{"compound": "Ba₇Al₃N₂ (barium aluminum nitride)", "space_group": "Cmmm", "system": "(041) surface", "method": "ML-DFT-r2SCAN", "work function [eV]": 2.36}
{"compound": "Ca₄ZnF₁₀ (calcium zinc fluoride)", "space_group": "R3̄m", "method": "ML-DFT-r2SCAN", "energy of formation [eV per atom]": -3.80}